Compound  Space group  Theory  Predicted band gap [eV]
ScUF6  No. 225  ML-HSE06 hybrid DFT  2.39
BaMoO4  No. 1  ML-HSE06 hybrid DFT  5.47